# Machine-learning estimates for materials that may not exist

Pd8PtGe2 in No. 12 | ML-r²SCAN | elastic constant (C12) 151 GPa
Co3CuGe4 in No. 146 | ML-r²SCAN | elastic constant (C12) 114 GPa
Ba2HfIn7 in C2/m | ML-r²SCAN | elastic constant (C12) 32 GPa
Ca7Al2Au2 in Imm2 | ML-r²SCAN | elastic constant (C12) 25 GPa
K2CoB4O4H20 in I41/a | ML-r²SCAN | elastic constant (C12) 11 GPa
Rb3Ta6N11 in C2/m | ML-r²SCAN | elastic constant (C12) 75 GPa
Ca2Zn3GaGe4 in No. 115 | ML-r²SCAN | elastic constant (C12) 63 GPa
Mn2IrGe in No. 123 | ML-r²SCAN | elastic constant (C12) 107 GPa
Sr5TaN4F2 in No. 38 | ML-r²SCAN | elastic constant (C12) 46 GPa
Y2PdPt3Ga2 in P3m1 | ML-r²SCAN | elastic constant (C12) 121 GPa
CuMg in No. 221 | ML-r²SCAN | elastic constant (C12) 71 GPa
Sr2Pd6AlN in No. 166 | ML-r²SCAN | elastic constant (C12) 82 GPa
Ba4Ag2O in No. 141 | ML-r²SCAN | elastic constant (C12) 19 GPa
LiMnOF in No. 156 | ML-r²SCAN+U | elastic constant (C12) 67 GPa
Er2Lu2Ga5B5 in No. 187 | ML-r²SCAN | elastic constant (C12) 63 GPa
Ir4InGe6 in I-42m | ML-r²SCAN | elastic constant (C12) 100 GPa
Hg2Mn2SF6 in No. 227 | ML-r²SCAN+U | elastic constant (C12) 77 GPa
BrCrF5 in No. 15 | ML-r²SCAN | elastic constant (C12) 7 GPa
LaCr2Zn20 in No. 227 | ML-r²SCAN | elastic constant (C12) 56 GPa
TbRu3C in Pm-3m | ML-r²SCAN | elastic constant (C12) 133 GPa
AgIn(HAsO4)2 in No. 14 | ML-r²SCAN | elastic constant (C12) 49 GPa
AgNiTc2O8 in No. 12 | ML-r²SCAN+U | elastic constant (C12) 31 GPa
Ta4HfIr5 in P4/mmm | ML-r²SCAN | elastic constant (C12) 151 GPa
Sm5SnSi2 in No. 140 | ML-r²SCAN | elastic constant (C12) 33 GPa